Task: estimate the ML-r2SCAN with HSE06's shift result for a-TeBO$_{x}$ (Te:B = 56:44) (remark: a learned potential made the glass; this method failed a lab check).
Answer: predicted optical gap E$_{opt}$ from Tauc extrapolation 3.75 eV